These calculated values have been blurred a little, so none is exact

compound; case; method; remark; complex binding energy with E_F at the conduction band's bottom [eV]
monoclinic HfO2; 1NN complex of a single F interstitial with C substituting for O; approximate HSE06; "C_O–F_i can rearrange into a lower defect; F_i can rearrange into a lower defect"; 0.07